Estimated by a model fitted to DFT

{"formula": "4H-SiC", "case": "vacancy on the C sublattice and Li at an interstitial site side by side", "xc": "ML-estimated HSE06", "binding energy (positive if they attract) (Fermi level at the valence band's top) [eV]": -0.09}
{"formula": "diamond-cubic Ge", "sg": "Fd-3m", "case": "nearest-neighbour pair of Sn on the Ge sublattice and the N interstitial", "xc": "ML-estimated HSE06", "neutral binding energy [eV]": 0.2}